Approximate values from a learned model for real and hypothetical materials (not first-principles results)

* Ba$_{2}$N$_{4}$O$_{9}$Si$_{6}$Sr (Pm, monoclinic): ML-r2SCAN predicted bandgap 4.79 eV
* Ag (001) bonded to LiNbO$_{3}$ (11$\bar{2}$0): ML-r2SCAN+rVV10 (remark: this method failed a lab check) work of interfacial separation per unit area 0.65 J m⁻²
* a-La$_{0.7}$Sr$_{0.3}$O$_{1.35}$ gate dielectric on 4H-SiC: ML-r2SCAN with hybrid band edges (remark: a learned potential made the glass; this method failed a lab check) conduction-band offset ΔE$_{c}$ (La$_{0.7}$Sr$_{0.3}$O$_{1.35}$ relative to 4H-SiC) -0.24 eV
* Cl$_{6}$K$_{2}$RbSc (P2$_{1}$/c, monoclinic): ML-r2SCAN+rVV10 conduction-band effective mass 19.7 m₀
* amorphous Hf$_{0.75}$Nb$_{0.14}$La$_{0.11}$O$_{2.02}$: ML-r2SCAN+rVV10 (remark: a learned potential made the glass) mass per unit volume 8.37 g/cm3
* GaIr$_{5}$Zr$_{2}$ (Pbam, orthorhombic): ML-r2SCAN modulus of rigidity (G) 126 GPa
* Ca4Ta25Cl40 (P2/m): ML-r2SCAN formation energy per atom -1.47 eV/atom
* BaIr2O5 (P-1), neutral O vacancy, O-rich: ML-r2SCAN E$_{f}$ 2.68 eV
* AcZn$_{3}$(011) slab (Pnma, orthorhombic): ML-r2SCAN+rVV10 surface energy per unit area 1.10 J m⁻²
* bilayer Th3RhSe8: ML-r2SCAN+rVV10 (remark: this method failed a lab check) separation work 0.348 J m⁻²
* GaLiS$_{8}$Se$_{2}$Zn$_{8}$ (P2$_{1}$, monoclinic): ML-r2SCAN+rVV10 formation energy per atom -0.97 eV/atom
* amorphous Sb28As23S49: ML-r2SCAN+rVV10 (remark: a learned potential made the glass) formation energy per atom -0.10 eV/atom
* Cu$_{4}$Li$_{22}$O$_{13}$ (C2/m, monoclinic): ML-r2SCANh total (electronic + ionic) dielectric constant 9.3
* BeCdTe$_{6}$Zn$_{4}$ (I4, tetragonal): ML-r2SCAN+rVV10 formation energy per atom -0.46 eV/atom
* AlP$_{0.8125}$Sb$_{0.1875}$/AlAs$_{0.5625}$Sb$_{0.4375}$ heterostructure, (110) orientation, at the in-plane lattice constant of AlAs: ML-HSE06 with spin–orbit coupling (remark: this method failed a lab check) E$_{v}$(AlP$_{0.8125}$Sb$_{0.1875}$) - E$_{v}$(AlAs$_{0.5625}$Sb$_{0.4375}$) -0.63 eV
* Ag$_{2}$AsInS$_{4}$ (P$\bar{1}$, triclinic): ML-r2SCAN and r2SCAN+rVV10 high-frequency relative permittivity 8.4
* C2H6OSe (P-1): ML-r2SCAN+rVV10 modulus of rigidity (G) 5.3 GPa
* BiLaO$_{3}$(100) slab (Pnma, orthorhombic): ML-r2SCAN VBM depth below vacuum 4.96 eV
* OsB$_{2}$ on a Si (001) substrate: ML-r2SCAN interface energy per unit area 1.37 J m⁻²
* Ta (110) bonded to BeAl$_{2}$O$_{4}$ (100): ML-r2SCAN+rVV10 with HSE06 band edges n-type SBH 4.34 eV
* Au$_{8}$Cu$_{6}$MnNiSn (Pm, monoclinic): ML-r2SCAN bulk modulus B$_{0}$ 145 GPa
* CrPt$_{3}$Te$_{8}$(010) slab (C2/m, monoclinic): ML-RPBE surface energy per unit area 0.20 J m⁻²
* Ag$_{14}$O$_{32}$Pb$_{8}$Sr$_{3}$ (P2$_{1}$2$_{1}$2$_{1}$, orthorhombic): ML-r2SCAN (remark: without LO-TO splitting) ω$_{max}$(Γ) 596 cm^-1
* As$_{3}$Ga$_{4}$Ge$_{2}$Ni$_{6}$ (C2/m, monoclinic): ML-r2SCAN plasma frequency 4.37 eV
* Pna2$_{1}$ ZnSiN$_{2}$ (010) covered by Cmce CoGe$_{2}$ (111): ML-r2SCAN+rVV10 with HSE06 band edges (remark: this method failed a lab check) n-type SBH 2.34 eV
* CoNb$_{2}$O$_{21}$Ta$_{6}$ (P2$_{1}$/c, monoclinic): ML-HSE06 predicted bandgap 3.44 eV
* P$\bar{4}$m2 InGaP$_{2}$ (112) [zincblende (110)] on R$\bar{3}$m RbYS$_{2}$ (10$\bar{1}$4): ML-r2SCAN+rVV10 with HSE06 band edges E$_{v}$(InGaP$_{2}$) - E$_{v}$(RbYS$_{2}$) 1.12 eV
* H$_{6}$O$_{14}$Se$_{2}$TlV$_{3}$ (P3m1, trigonal): ML-r2SCAN+U and HSE06 high-frequency relative permittivity 3.54
* BGeNb$_{4}$ (P4/mcc, tetragonal): ML-r2SCAN bulk modulus B$_{0}$ 209 GPa
* C$_{4}$K$_{4}$NiPt(01$\bar{1}$2) slab (P$\bar{3}$m1, trigonal): ML-r2SCAN+rVV10 VBM depth below vacuum 2.13 eV
* Au$_{5}$S$_{5}$Sc$_{2}$ (C2/m, monoclinic): ML-r2SCAN modulus of rigidity (G) 19.8 GPa
* Mo (110) bonded to SrO (001): ML-r2SCAN+rVV10 with HSE06 band edges n-type SBH 1.54 eV